compound  symmetry  method  hole mass [m_e]
PaSnCl6  R-3  ML-r2SCAN+rVV10  32
YSc3Pa2Zn2O13  C2  ML-DFT (r2SCAN)  2.2
IrRbBa2S6  Cm  ML-DFT (r2SCAN)  2.8
UP2S8  P-4n2  ML-r2SCAN+rVV10  6
C15H14F2Pu2Si  Ima2  ML-r2SCAN+rVV10  30
Zn2K3H7  P4212  ML-DFT (r2SCAN)  1.6
ErRbS2  R-3m  ML-r2SCAN+rVV10  0.9
Ti2GaSbO8  P2/m  ML-r2SCAN+rVV10  2.1
TiRbIn2Cl6  R-3m  ML-r2SCAN+U+rVV10  5
PuRb2Br5Cl  I4mm  ML-r2SCAN+rVV10  2.2
Al4Cu3GdO12  Im-3  ML-r2SCAN+U  2.8
VAlDy2O6  P21/c  ML-r2SCAN+U  11
ZrCaCs2F8  I-4  ML-DFT (r2SCAN)  19
SrK2P4O12  I-4  ML-DFT (r2SCAN)  20
Sn2Ba3P4  C2/c  ML-r2SCAN+rVV10  0.9
Sn4Rb3KAs4S20  C2  ML-DFT (r2SCAN)  5
WLuN3  P1  ML-DFT (r2SCAN)  1.4
SrLa2O4  Fd-3m  ML-r2SCAN+rVV10  2.9
Tl4TeI4Br8  P-43m  ML-r2SCAN+rVV10  2.1
Cs3TeO3Cl  P3m1  ML-DFT (r2SCAN)  10
Bi2RbCsI2O12  C2  ML-r2SCAN+U  7
Li7Nd2PuMn2O13  P-1  ML-r2SCAN+U  8
Sc6TlInAgSe10  P-1  ML-r2SCAN+rVV10  1.1
AuLaTe2  P-421m  ML-DFT (r2SCAN)  0.5